Surrogate-model predictions for known or invented materials.

CsCrSnCl6 (P312) was studied in ML-r2SCAN+U, where its mean electron effective mass equals 16 electron masses.
S$_{\mathrm{P}}$ in Cd$_2$GeP$_4$ (No. 62) was studied in ML-hybrid DFT (HSE06) (remark: further charges may be stable), where its transition level above valence band (+1/0) equals 1.2 eV.
the β-Al$_{0.5}$In$_{0.25}$Ga$_{1.25}$O$_3$/β-Ga$_{1.25}$Al$_{0.75}$O$_3$ heterojunction, pseudomorphic on β-AlIn$_{0.25}$Ga$_{0.75}$O$_3$(001) was studied in an ML model of a dielectric-dependent hybrid + SOC (remark: this method failed a lab check), where its electron barrier from the first layer into the second equals 0.5 eV.
Within ML-DFT (r2SCAN), the (100) facet of Ca$_5$Al$_4$ (No. 12) is found to have a work function of 2.7 eV.
TlTaTeO6 (Imm2) was studied in ML-DFT (r2SCAN), where its electronic permittivity equals 4.4.
Within ML-r2SCAN+rVV10, amorphous Nb83N17 at 2.448 g/cm³ (remark: a learned potential made the glass) is found to have a formation energy of -0.2 eV/atom.
the Ag$_{0.5}$K$_{0.5}$SbO$_3$/KTaO$_3$ heterojunction, pseudomorphic on KSbO$_3$(001) was studied in an ML model of a dielectric-dependent hybrid + SOC (remark: this method failed a lab check), where its electron barrier from the first layer into the second equals 2.0 eV.
Within ML-DFT (r2SCAN), the (011) facet of LiBaLuO$_3$ (No. 63) is found to have an ionization potential of 4.0 eV.
the Pb$_{0.5}$Sr$_{0.5}$TiO$_3$/LaLu$_{0.25}$Sc$_{0.75}$O$_3$ heterojunction, pseudomorphic on KTa$_{0.75}$Nb$_{0.25}$O$_3$(001) was studied in an ML model of a dielectric-dependent hybrid + SOC (remark: this method failed a lab check), where its electron barrier from the first layer into the second equals 2.9 eV.
Within ML-r2SCAN+rVV10, BaZnF$_4$(110) (Cmc2$_1$) grown on LaAlO$_3$(110) (Pm-3m) (remark: this method failed a lab check) is found to have a work of separation of 1.6 J/m².
RbCl(100) (Fm-3m) covered by Ag(100) (Fm-3m), coincidence cell 2 was studied in ML-r2SCAN+rVV10 with HSE06 band edges (remark: this method failed a lab check), where its electron barrier equals 2.4 eV.
Within ML-DFT (r2SCAN), RbNF$_6$ (No. 33) is found to have an electronic permittivity of 2.0.
Within ML-r2SCAN+rVV10 with HSE06 band edges, NaF(100) (Fm-3m) on top of CaF$_2$(110) (Fm-3m) is found to have a valence offset (film less substrate) of 0.2 eV.
TiIn7 (Fm-3m) was studied in ML-DFT (r2SCAN), where its bulk modulus equals 55 GPa.
Ru(0001)/1L-GeS was studied in ML-r2SCAN+rVV10 with HSE06 band edges (remark: this method failed a lab check), where its electron barrier equals 0.9 eV.
Within ML-r2SCAN with HSE06 band edges, O vacancy in Ac2ScAlO6 (P21/c) (remark: further charges may be stable) is found to have a transition level above valence band (+1/0) of 4.1 eV.
Within ML-r2SCAN+rVV10, As$_2$Te$_3$(100) (C2/m) grown on BaHfN$_2$(001) (P4/nmm) (remark: this method failed a lab check) is found to have a work of separation of 0.5 J/m².
Within ML-hybrid DFT (HSE06), the (111) surface of Sr2ZrO4 (P42/ncm) (from the bulk band edges) is found to have an ionization potential of 5.5 eV.
Within ML-DFT (r2SCAN), the (11-20) facet of Sc$_{15}$Se$_6$S$_9$O$_{10}$ (No. 146) is found to have an adsorption energy of F by r2SCAN of -1.2 eV.
Zn(0001)/Ti-terminated Ti$_2$SC(0001) was studied in ML-r2SCAN+rVV10 (remark: this method failed a lab check), where its work of separation equals 3.4 J/m².
La$_2$Y$_2$Mo$_3$W$_3$O$_{24}$ (No. 1) was studied in ML-DFT (r2SCAN), where its static dielectric constant equals 11.
monolayer WSSe (Se side down) on Ta(111) was studied in ML-r2SCAN+rVV10, where its unrelaxed work of separation equals 1.2 J/m².
Within ML-DFT (r2SCAN), Mn$_3$Cu$_3$NiPd$_2$ (No. 111) is found to have an estimated band gap of 0.0 eV.
the GaAs/In$_{0.3125}$Al$_{0.6875}$As$_{0.875}$P$_{0.125}$ heterojunction, pseudomorphic on GaAs$_{0.8125}$P$_{0.1875}$(001) was studied in ML-HSE06 + SOC (remark: this method failed a lab check), where its electron barrier from the first layer into the second equals 0.1 eV.
Rb$_3$Na$_2$PdF$_9$ (No. 164) was studied in ML-DFT (r2SCAN), where its estimated band gap equals 2.3 eV.
Within ML-r2SCAN and r2SCAN+rVV10, GeAsS (Pnna) is found to have a static dielectric constant of 10.
Within ML-DFT (r2SCAN), the Hf impurity in W at T = 700 K is found to have a free energy of segregation to grain boundaries of -0.6 eV.
Within ML-r2SCAN+rVV10 with HSE06 band edges, Ga(010) on MgF2(101) (rutile structure) is found to have an electron barrier of 3.4 eV.
Within ML-DFT (r2SCAN), TaFeCo$_4$ (No. 156) is found to have a bulk modulus of 209 GPa.
Within ML-hybrid DFT (HSE06), Pb$_2$CdO$_2$IBr (No. 8) is found to have an estimated band gap of 3.0 eV.
W(110)/baddeleyite-type ZrO$_2$(−111) was studied in ML-r2SCAN+rVV10 with HSE06 band edges, where its electron barrier equals 1.5 eV.
BaHI (No. 129) was studied in ML-r2SCAN+rVV10, where its shear modulus equals 17 GPa.